{"formula": "copper(II) niobate (CuNb2O6)", "sg": "P-1, triclinic", "case": "vacancy-mediated Cu self-diffusion, ion charge: 2, path: the easiest", "xc": "ML-HSE06 on a learned potential's paths", "E_mig [eV]": 1.2}
{"formula": "Ge dissolved in Cu at 500 K", "xc": "ML-r2SCAN", "free energy of solute segregation to grain boundaries [eV]": -0.4}
{"formula": "Fe3Al2Ge", "sg": "P63/mmc", "case": "(10-12) surface", "xc": "ML-RPBE", "RPBE ΔE_ads(*N) [eV]": -0.5}
{"formula": "BaSnxTi1−xO3 (x = 0.25)/CaSnO3 heterostructure (substrate: LaAl0.5Ga0.5O3(001))", "xc": "an ML model of a dielectric-dependent hybrid + spin-orbit coupling", "remark": "this method failed a lab check", "valence band lineup (first layer measured from the second layer) [eV]": 0.8}
{"formula": "amorphous ZrO2 covered by largely disordered AuPt, with 7 interfacial O atoms per nm²", "xc": "ML-r2SCAN", "remark": "a learned potential made the glass", "work of separation W_sep without relaxation [J m-2]": 2.3}
{"formula": "metallic silver (Ag)", "case": "dilute Cu solute", "xc": "ML-r2SCAN", "solution energy relative to the elemental solute [eV]": 0.4}
{"formula": "amorphous Al2O3 covered by crystalline TiN, with 4.5 interfacial O atoms per nm²", "xc": "ML-r2SCAN", "remark": "a learned potential made the glass; this method failed a lab check", "WF_eff [eV]": 5.4}
{"formula": "amorphous 55HfO2–39ZrO2–6PbO (mol%)", "xc": "ML-r2SCAN", "remark": "a learned potential made the glass", "low-frequency dielectric constant": 21}